AuGaZn6 [P4/mmm] by ML-DFT-r2SCAN → reflectance (λ = 550 nm) 83.6 %
InNb5Sn6 [Immm] by ML-DFT-r2SCAN → reflectance (λ = 550 nm) 50.4 %